Surrogate-model predictions

cubic Ir(100)/orthorhombic CaTi2O4(001) interface by estimated r2SCAN+rVV10 → work of separation 2.8 J/m²
hexagonal CdS(10-10)/triclinic HfZrO4(110) [baddeleyite (110)] interface by estimated r2SCAN+rVV10 → work of separation 1 J/m²
tetragonal CuAl2(101)/scheelite HfGeO4(001) interface by estimated r2SCAN+rVV10 (remark: this method failed a lab check: work of separation) → work of separation 1.3 J/m²
body-centered cubic Ta(100)/D8m W5Si3(100) interface by estimated r2SCAN+rVV10 → work of separation 3.6 J/m²
orthorhombic Nb2C(011)/TaN(10-10) [P-6m2] interface by estimated r2SCAN+rVV10 → work of separation 2.2 J/m²
pyrite-type PdAs2(100)/tetragonal SnO(001) interface by estimated r2SCAN+rVV10 (remark: this method failed a lab check: work of separation) → work of separation 0.6 J/m²
P6/mmm YSi2(10-11) on P63/mmc Re(0001) by estimated r2SCAN+rVV10 → work of separation 3.6 J/m²
orthorhombic Pd7Se4(010)/K2NiF4-type Ba2ZrS4(110) interface by estimated r2SCAN+rVV10 (remark: this method failed a lab check: work of separation) → work of separation 1.2 J/m²
cubic V3Sn(100)/cubic PbTe(110) interface by estimated r2SCAN+rVV10 (remark: this method failed a lab check: work of separation) → work of separation 1.5 J/m²
WC-type ZrTe(10-11)/orthorhombic Au2O3(010) interface by estimated r2SCAN+rVV10 (remark: this method failed a lab check: work of separation) → work of separation 6.6 J/m²
hexagonal Ho(0001)/tetragonal WB(001) interface by estimated r2SCAN+rVV10 → work of separation 3.8 J/m²
I4/mmm NbGa3(001) on R-3m NaLuS2(10-14) by estimated r2SCAN+rVV10 (remark: this method failed a lab check: work of separation) → work of separation 1.5 J/m²
Fm-3m NdTe(100) on Fd-3m YPt2(111) by estimated r2SCAN+rVV10 → work of separation 2.1 J/m²
I4/mmm WSi2(001) on P4/mcc NbTe4(110) by estimated r2SCAN+rVV10 → work of separation 1 J/m²
orthorhombic V6Si5(110)/cubic TiW(100) [bcc (100)] interface by estimated r2SCAN+rVV10 → work of separation 4.5 J/m²
α-Tl(10-11)/hexagonal C(0001) interface by estimated r2SCAN+rVV10 → work of separation 0.4 J/m²
Pmmn Ag3Sn(021) on Pnma PtSi(100) by estimated r2SCAN+rVV10 → work of separation 1.9 J/m²
R-3m Ti5Al2C3(0001) on Fm-3m Co(111) by estimated r2SCAN+rVV10 → work of separation 5 J/m²
trigonal Sb2Te(0001)/rhombohedral Ca2PI(0001) interface by estimated r2SCAN+rVV10 (remark: this method failed a lab check: work of separation) → work of separation 0.2 J/m²
cubic YNiBi(110)/cubic ZnSe2(110) interface by estimated r2SCAN+rVV10 → work of separation 2.2 J/m²
trigonal Co2AlSi2(01-11)/CrB-type NiB(111) interface by estimated r2SCAN+rVV10 → work of separation 3 J/m²
C2/m Ni3Sn4(100) on P4/mbm RbAlF4(100) by estimated r2SCAN+rVV10 (remark: this method failed a lab check: work of separation) → work of separation 0.5 J/m²
tetragonal Pt3Ge(211)/hexagonal Zn(10-10) interface by estimated r2SCAN+rVV10 → work of separation 2.7 J/m²
t-ZrO2(100)/trigonal CaZn2As2(0001) interface by estimated r2SCAN+rVV10 → work of separation 1.2 J/m²